Estimated by a model fitted to DFT

| Compound | Space group | System | Method | Result |
|---|---|---|---|---|
| theta-aluminium oxide | - | In incorporated on the Al sublattice complexed with an interstitial Be atom | ML-estimated HSE | pair binding energy for Fermi level at the conduction band minimum (isolated defects minus complex) 0.55 eV |
| HfSiO4 (hafnium orthosilicate) | I41/amd | Cu incorporated on the Si sublattice complexed with Sb incorporated on the Si sublattice | ML-predicted HSE | pair binding energy for (Cu(Si)-Sb(Si))^0 formed from Cu(Si)^- + Sb(Si)^+ (isolated defects minus complex) 0.56 eV |
| 4H-carborundum | P63mc | Sc incorporated on the Si sublattice complexed with an interstitial N atom | surrogate HSE | pair binding energy for (Sc(Si)-N(i))^2- formed from Sc(Si)^- + N(i)^- (isolated defects minus complex) 0.16 eV |
| zincblende indium(III) phosphide | F-43m | Ga incorporated on the P sublattice complexed with I incorporated on the P sublattice | ML-HSE | pair binding energy for (Ga(P)-I(P))^2+ formed from Ga(P)^0 + I(P)^2+ (isolated defects minus complex) 0.24 eV |